Learned estimates of DFT results for possibly hypothetical materials (not calculations).

When Cd4Be3Ge3O12Se (P-43n) is calculated with ML-r2SCAN, the vibrational Helmholtz free energy at 600 K is -43 meV/atom.

When Zn6FeIr2Au2 (Pmma) is calculated with ML-r2SCAN, the RMS Fermi velocity is 5.02 ×10⁵ m/s.

When SrLa2Ga4O12 (I4/m) is calculated with ML-r2SCAN, the Debye temperature θ_D from the average phonon frequency is 642 K.

When SrHfO(PO4) (C2/c) is calculated with ML-r2SCAN+U shifted to the HSE06 gap, the E_onset (direct absorption, α = 1/μm) is 3.29 eV.